Machine-learning estimates, not calculations

Formula; Symmetry; System; Functional; Result
wurtzite GaN; P63mc; single In atom replacing Ga directly beside the N monovacancy; ML-predicted HSE06; binding energy (positive if they attract) (In_Ga(0) + v_N(+2) → In_Ga–v_N(+2)) 0.39 eV
HfO2; Pca21; nearest-neighbor pair of a vacant O site and P in place of one O atom; estimated HSE06; energy lowering upon pairing, P_O(+5) + v_O(+2) → P_O–v_O(+7) -0.91 eV
alpha-quartz SiO2; P3221; nearest-neighbor pair of a Ga_Si substitution and Cd substituting for Si; ML-predicted HSE06; binding energy with pair and constituents neutral 1.29 eV
rutile GeO2; -; Lu_Ge-Mg_Ge complex; ML-predicted HSE06; pair binding energy at total charge -1 0.92 eV
4H-SiC; -; Ag on Si's site next to S on C's site; ML-predicted HSE06; Fermi-level-dependent binding energy at mid-gap 2.68 eV
α-Al2O3; -; one Fe atom in place of a host Al atom and interstitial O on neighbouring sites; ML-HSE06; pair binding energy at total charge +1 0.62 eV
crystalline InGaZnO4, with Ga and Zn ordered in rows; -; Be on Ga's site next to Zn on Ga's site; ML-estimated HSE06; binding energy at E_F = the conduction band's bottom -0.34 eV
diamond cubic Si; Fd-3m; Sn on the Si site next to interstitial Fe; surrogate HSE06; binding energy (positive if they attract) (Sn_Si(0) + Fe_i(0) → Sn_Si–Fe_i(0)) -0.01 eV
2H-MoS2; -; complex of the O interstitial and Se occupying one S site at nearest-neighbour separation; estimated HSE06; neutral complex dissociation energy -0.07 eV
β-Si3N4; -; Na at an interstitial site as a nearest neighbour of B occupying one Si site; ML-HSE06; binding energy when E_F lies at the valence band's top 0.5 eV
hexagonal La2O3; -; Na on the La sublattice next to Re occupying one La site; ML-estimated HSE06; defect-pair binding energy for Na_La(-2) + Re_La(-2) → Na_La–Re_La(-4) -0.25 eV
monoclinic Ga2O3; -; interstitial carbon next to a Ga_i interstitial; ML-estimated HSE06; charge-conserving binding energy for C_i(0) + Ga_i(+3) → C_i–Ga_i(+3) 0.84 eV